However they are worded, all statements below give machine-learned estimates of the named method's results, not calculations or measurements. Some random noise has been added.

The value we adopt for the ML-HSE06 pair dissociation energy (energy needed to split the neutral pair into isolated neutral defects) of F occupying one O site immediately neighbouring an extra Zn atom between lattice sites in TiO2 (I41/amd) is 0.0 eV.
With ML-r2SCAN, the minimum segregation energy (interface minus semiconductor interior, at the most favourable site) for an interface between Er3Si5 and Si(110) containing a single Al interstitial (remark: an idealized interface) is -2.3 eV.
Modelling N at an interstitial site with F on the Si sublattice as its nearest neighbour in SiGe (remark: all defects neutral) with ML-HSE06, one finds that the pairwise binding energy is 2.04 eV.
[ML-r2SCAN] The segregation energy (final minus initial energy as the dopant leaves the semiconductor interior for the best interface site) for an interface between Rh (fcc) and Ge(001) containing O at an interstitial site (remark: an idealized interface) is about -1.0 eV.
The entry for the Au interstitial at the interface of Si(110) with an overlayer of Mo3Ga (relaxed from COD 4003990) (remark: an idealized interface) records the ML-r2SCAN segregation energy per dopant atom as -2.1 eV.
Density functional theory with ML-HSE06 puts the trapping energy (energy released when the neutral cluster binds one more neutral interstitial) for Si (Fd-3m) containing an interstitial F atom attached to a vacancy whose nearest neighbours include three Sb at 2.3 eV.
The ML-r2SCAN result for the bulk-to-interface transfer energy (dopant energy at the best interface site minus that in the semiconductor) of an interstitial Pd atom located at the Si(001)/ScB12 boundary (remark: an idealized interface) is -2.42 eV.
The ML-r2SCAN result for the interfacial work of separation (both surfaces relaxed, impurity retained by the one that binds it more strongly) of the Rh(111)-on-LiF(001) (rock salt structure) interface carrying O at a coverage of 1/3 ML (remark: not checked against measurements) is 0.11 J/m².
We report the ML-r2SCAN+rVV10 film-substrate work of separation (including relaxation, with the impurity remaining on the surface where it is more stable) for Cu(111)/B-ended CuAl2-type Mo2B(001) with 9.0e14 Mn atoms per square centimetre between film and substrate (remark: this method has passed no lab check, and failed one on pairs that react) as about 3.95 J/m².
The ML-r2SCAN prediction for the segregation energy (negative when the best interface site is more stable than a site inside the semiconductor) of the Au_i defect at the interface between Mg and Si(111) (remark: an idealized interface) is about -3.2 eV.
For the pair dissociation energy (energy needed to split the neutral pair into isolated neutral defects) for interstitial Na as a nearest neighbour of Se substituting for O in ZrSiO4 (I41/amd), the ML-HSE06 value is 0.3 eV.
According to ML-r2SCAN, the segregation energy (best interface site versus semiconductor bulk, negative values favour pile-up) for a single H interstitial at the junction of Bi and Ge(111) (remark: an idealized interface) equals -0.76 eV.
